Estimated by a model fitted to DFT

Q: What does estimated HSE06 give for the nearest-neighbour configuration of a single Cl atom replacing Si and the Mg-on-Si substitution in 4H-SiC (remark: shallow levels aren't counted)?
A: The ε(0/-1) referenced to the valence band edge is 2.03 eV.

Q: What does estimated HSE06 give for interstitial Ga next to interstitial O in beta-Ga2O3 in C2/m (remark: shallow levels aren't counted)?
A: The thermodynamic charge transition level (+3/+1) from the valence band is 1.72 eV.

Q: What does ML-estimated HSE06 give for a nearest-neighbor pair of substitutional Si on the O sublattice and substitutional Ga on the Zr sublattice in monoclinic ZrO2 (remark: shallow levels aren't counted)?
A: The location of ε(+1/-1) above the valence band edge is 3.37 eV.

Q: What does ML-HSE06 give for a complex of Fe at an interstitial site and the La_Hf substitutional defect at nearest-neighbour separation in polar orthorhombic HfO2 (remark: shallow levels aren't counted)?
A: The (-1/-3) level measured from the valence band maximum is 5.48 eV.

Q: What does ML-estimated HSE06 give for a nearest-neighbor pair of N substituting for O and substitutional In on the Al sublattice in rhombohedral LaAlO3 in R-3c (remark: shallow levels aren't counted)?
A: The (+3/+1) level measured from the valence band maximum is 1.29 eV.

Q: What does ML-predicted HSE06 give for F on O's site next to Mo on Ti's site in anatase TiO2 in I41/amd (remark: shallow levels aren't counted)?
A: The transition level above valence band (+2/+1) is 3.2 eV.

Task: estimate the ML-estimated HSE06 result for Lu on Al's site next to a vacancy of O in theta-Al2O3 (remark: shallow levels aren't counted).
Answer: E(0/-1) − E_VBM 6.04 eV

Q: What does ML-predicted HSE06 give for the Li_i-Si_i pair in silicon (remark: shallow levels aren't counted)?
A: The thermodynamic 0/-1 level above the valence band is 0.88 eV.

Q: What does ML-HSE06 give for Pd on the Ge sublattice with Bi substituting for Ge as its nearest neighbour in diamond-cubic Ge (remark: shallow levels aren't counted)?
A: The transition level above valence band (0/-1) is 0.37 eV.

Task: estimate the ML-predicted HSE06 result for one Cl atom in place of a host N atom directly beside an interstitial Cl atom in h-BN (remark: shallow levels aren't counted).
Answer: thermodynamic charge transition level (+3/+1) from the valence band 0.93 eV

Q: What does ML-HSE06 give for substitutional As on the O site in the first coordination shell of one Na atom in place of a host Si atom in α-quartz SiO2 (remark: shallow levels aren't counted)?
A: The E(+1/0) − E_VBM is 2.68 eV.

Q: What does estimated HSE06 give for Sn on the Al sublattice immediately neighbouring the P_N substitutional defect in w-AlN (remark: shallow levels aren't counted)?
A: The ε(+1/-1) referenced to the valence band edge is 4.35 eV.

Q: What does estimated HSE06 give for Na at a site normally held by Cu in the first coordination shell of a single As atom replacing Cu in cuprite (Cu2O) (remark: shallow levels aren't counted)?
A: The +1/0 charge-state transition energy above the VBM is 1.14 eV.